Machine-learning estimates, not calculations

P6₃/mmc manganese antimonide (101̄0)/P4₂/mnm iridium oxide (110) stack | estimated r²SCAN+rVV10 | work of separation 1.99 J m-2
P6₃/mmc Zr₃Al₃C₅(0001)/Pm3̄m iron rhodium (111) stack | estimated r²SCAN+rVV10 | work of separation 3.29 J m-2
Pnma molybdenum digermanide (101)/Pbcn MgTe₂O₅(001) stack | estimated r²SCAN+rVV10 (remark: this method failed a lab check: work of separation) | work of separation 0.98 J m-2
Pm-3m ScRh3(110) on R-3m Ba3P2O8(0001) | estimated r²SCAN+rVV10 (remark: this method failed a lab check: work of separation) | work of separation 0.78 J m-2
I4/mmm diplatinum silicide (112)/Fm3̄m lithium iodide (100) stack | estimated r²SCAN+rVV10 (remark: this method failed a lab check: work of separation) | work of separation 0.56 J m-2
Cmc2₁ molybdenum diphosphide (010)/Pm3̄m cesium lead fluoride (100) stack | estimated r²SCAN+rVV10 (remark: this method failed a lab check: work of separation) | work of separation 0.44 J m-2
Pa3̄ palladium diantimonide (111)/P6₃/mmc ZrNi₃(0001) stack | estimated r²SCAN+rVV10 | work of separation 3.03 J m-2
Pm3̄m ruthenium aluminide (111)/P6₃/mmc scandium monotelluride (101̄3) stack | estimated r²SCAN+rVV10 | work of separation 3.79 J m-2
P63/mcm Ta5N6(0001) on R-3c Ni3C(01-12) | estimated r²SCAN+rVV10 | work of separation 4.14 J m-2
P4/mcc TaTe4(100) on Fm-3m K2PtCl6(100) | estimated r²SCAN+rVV10 (remark: this method failed a lab check: work of separation) | work of separation 0.19 J m-2
I4̄2d copper indium telluride (110)/F4̄3m boron nitride (110) stack | estimated r²SCAN+rVV10 | work of separation 0.31 J m-2
Im3̄m potassium(100)/P3̄m1 samarium oxysulfide (011̄1) stack | estimated r²SCAN+rVV10 (remark: this method failed a lab check: work of separation) | work of separation 0.44 J m-2
tungsten(110) on Zr-terminated zirconium diboride (0001) | estimated r²SCAN+rVV10 (remark: this method has passed no lab check, and failed one on pairs that react) | work of separation 4.96 J m-2
P4/nmm TaMoN(001)/Fm3̄m holmium arsenide (100) stack | estimated r²SCAN+rVV10 | work of separation 1.24 J m-2
Pm3̄m YbHg(110)/Pmmn Cu₃Al(100) stack | estimated r²SCAN+rVV10 | work of separation 2.39 J m-2
Pn3̄m SiC₂N₄(111)/P6₃22 barium aluminate (0001) stack | estimated r²SCAN+rVV10 | work of separation 1.54 J m-2